Predictions of a model fitted to DFT for possibly hypothetical materials.

With an ML model of a dielectric-dependent hybrid + SOC, we obtain for AgNbO3/BiScO3, (001) orientation, at the in-plane lattice constant of LSAT (remark: this method failed a lab check) a conduction band offset ΔEc (positive if lower in the first layer) of 1.48 eV.
With ML-r2SCAN, we obtain for Y2In3SiAg2Pd8 (space group Cmmm) a G-modulus of 36.0 GPa.
With ML-HSE06, we obtain for the (0001) surface of O3SmTi (space group R-3) (from the bulk band edges) (remark: 4f levels left out) a VBM depth below vacuum of 3.78 eV.
With ML-r2SCAN, quasi-harmonic to first order, we obtain for Ti2PN (space group R-3m) a direction-averaged linear expansion coefficient αL(300 K) computed with the r2SCAN functional of 7.9 ×10⁻⁶ K⁻¹.